## AlScCaSiO6(001) slab in #14, from the bulk band edges
ML-HSE06 results
ionization potential: 7.95 eV

## InLaTe2(21-34) slab in #160, from the bulk band edges
ML-r2SCAN+rVV10 results
ionization potential: 3.85 eV